Rough figures, taken from calculations and perturbed at random

m-ZrO2, Hf_Zr-Ta_Zr complex | approximate HSE06 | binding energy evaluated at the conduction band's bottom 0 eV
rhombohedral LaAlO3, N occupying one O site as a nearest neighbour of a single Hf atom replacing Al | approximate HSE06 (remark: Hf_Al–N_O(+4) has rearranged away from the named sites; Hf_Al–N_O(+4) may not be converged) | energy of the +4/+2 transition above the valence band top 1.14 eV
wurtzite AlN, nearest-neighbor pair of zirconium substituting for aluminum and carbon at a nitrogen site | approximate HSE06 | stabilization energy of the pair in C_N(-1) + Zr_Al(0) → C_N–Zr_Al(-1) -0.05 eV
CdTe, Ni(i) with charge 0, zinc-blende | approximate HSE06 (remark: The lowest form's or the saddle's largest moves, in the smaller cell and then in HSE06, add up to over 0.8 Å, so HSE06's value is less sure) | rate-limiting migration barrier (in all three dimensions) 0.15 eV
hexagonal GaN, O_N-Si_Ga complex | approximate HSE06 | charge-conserving binding energy for O_N(+1) + Si_Ga(+1) + 2 e⁻ → O_N–Si_Ga(0) -0.97 eV
low quartz (SiO2), complex of an Al_Si substitution and substitutional carbon on the oxygen sublattice | approximate HSE06 (remark: Al_Si–C_O(-3) has rearranged away from the named sites; Al_Si–C_O(-3) may not be converged) | binding energy at E_F = the conduction band's bottom -1.98 eV
wurtzite ZnO, complex of indium in place of one zinc atom and a V_O vacancy | approximate HSE06 | thermodynamic charge transition level (+3/+1) from the valence band 0.67 eV
TiO2 (P42/mnm), Br migration by the interstitial mechanism, rutile, charge +1 | approximate HSE06 | kinetic barrier to long-range diffusion (in all three dimensions) 1.4 eV
hexagonal BN, vacancy of B next to interstitial H | approximate HSE06 (remark: v_B can rearrange into a lower defect) | binding energy at E_F = mid-gap 4.65 eV
α-Al2O3, nearest-neighbor pair of Mg in place of one Al atom and a C_Al substitution | approximate HSE06 | energy released by the reaction C_Al(+1) + Mg_Al(-1) → C_Al–Mg_Al(0) 1.06 eV
bixbyite In2O3 (Ia-3), carbon on the oxygen site paired with zirconium substituting for indium | approximate HSE06 (remark: C_O–Zr_In(+7) may not be converged; the host may rearrange around C_O–Zr_In(+5); C_O–Zr_In(+5) may not be converged) | E(+7/+5) − E_VBM 0.5 eV
β-Ga2O3, Al on Ga's site next to Zn on Ga's site | approximate HSE06 | pair binding energy for a Fermi level at the host's own trapped hole's level 0.29 eV
Cu, Mn_Cu + V_Cu complex, fcc | approximate r2SCAN | migration barrier (in all three dimensions) 0.56 eV
beta-Si3N4 (P63/m), one O atom in an interstitial position as a nearest neighbour of C substituting for Si | approximate HSE06 (remark: C_Si–O_i(0) can rearrange into a lower defect; C_Si–O_i can rearrange into a lower defect) | ε(0/-2) − E_V 2.69 eV
TiN (Fm-3m), interstitial H diffusion, rock-salt | approximate r2SCAN | activation energy for migration (in all three dimensions) 0.55 eV
germanium, vacant Ge site beside a Sb atom occupying a Ge site | approximate HSE06 | binding energy with pair and constituents neutral 1.39 eV
4H-SiC, Si_C substitution next to an O atom at an interstitial site | approximate HSE06 | transition level for +2/0 relative to the VBM 1.48 eV
quartz-type GeO2, P at a site normally held by Ge as a nearest neighbour of substitutional P on the Ge site | approximate HSE06 | fixed-charge binding energy for P_Ge(+1) + P_Ge(+1) → P_Ge–P_Ge(+2) -1.04 eV
monoclinic HfO2 (P21/c), nearest-neighbor pair of a nitrogen atom at an interstitial site and a nitrogen interstitial | approximate HSE06 | transition level above valence band (+4/+2) 0.93 eV
ZrSiO4 (I41/amd), +3 state of the In interstitial, zircon-type | approximate r2SCAN | rate-limiting migration barrier (along [0 0 1]) 0.33 eV
zinc-blende GaAs, single Zn atom replacing Ga in the first coordination shell of Se substituting for As | approximate HSE06 | binding energy (positive if they attract) (between neutral defects) 1.33 eV
bixbyite Y2O3, first-neighbour pair formed by Si occupying one Y site and O at an interstitial site | approximate HSE06 | ε(-1/-3) referenced to the valence band edge 5.16 eV
InGaZnO4 (P2/m), vacant Ga site and the Li_Zn substitutional defect on neighbouring sites, an ordered alloy | approximate HSE06 (remark: Li_Zn–v_Ga(0) can rearrange into a lower defect; the host may rearrange around Li_Zn–v_Ga(-1); Li_Zn–v_Ga can rearrange into a lower defect) | location of ε(0/-1) above the valence band edge 1.84 eV
Hf0.5Zr0.5O2 in hafnia's polar orthorhombic form, with Hf and Zr in alternate (001) planes, 1NN complex of Sr occupying one Hf site with the F-on-O substitution | approximate HSE06 | binding energy (positive if they attract) (between neutral defects) 4.19 eV
LiTaO3, +2 state of mobile interstitial Zn, rhombohedral | approximate r2SCAN | migration barrier (within the (0 0 1) plane) 2.35 eV
hexagonal La2O3, diffusing N interstitials in charge state -3 | approximate r2SCAN | diffusion barrier (within the (0 0 1) plane) 1.32 eV
bixbyite Sc2O3, Si on Sc's site next to a vacancy of O | approximate HSE06 | binding energy (positive if they attract) (Fermi level at the host's own trapped hole's level) 0.63 eV
bulk 2H-WS2, W monovacancy adjacent to the S vacancy | approximate HSE06 (remark: a lower state of v_S–v_W(-1) may be missing) | complex binding energy, v_S(0) + v_W(-1) → v_S–v_W(-1) 2.12 eV
CuAu-I ordered InGaAs2 (P-4m2), complex of the V_Ga defect and the Zn-on-Ga substitution at nearest-neighbour separation, an ordered alloy | approximate HSE06 (remark: Zn_Ga–v_Ga(-1) can rearrange into a lower defect; Zn_Ga–v_Ga can rearrange into a lower defect; v_Ga can rearrange into a lower defect) | binding energy (positive if they attract) (between neutral defects) 0.32 eV
MoS2 (P63/mmc), zinc migration by the interstitial mechanism, bulk 2H, charge 0 | approximate HSE06 | migration barrier (within the (0 0 1) plane) 0.5 eV
rock-salt MgO, Na at a site normally held by Mg paired with an empty O lattice site at nearest-neighbour distance | approximate HSE06 | +1/0 thermodynamic level (from VBM) 3.16 eV
zinc-blende ZnSe, Zn-site Cd with an adjacent Zn vacancy in charge state -2 | approximate HSE06 | migration barrier (in all three dimensions) 2.01 eV